# Neural-network predictions for possibly hypothetical materials

When ML HfS2 contacted by Ag(100) is calculated with ML-r2SCAN+rVV10, the energy per unit area to separate the interface into unrelaxed slabs is 0.78 J/m².

When ML Bi2Se3 contacted by ZrN(100) is calculated with ML-r2SCAN+rVV10, the energy per unit area to separate the interface into unrelaxed slabs is 1.71 J/m².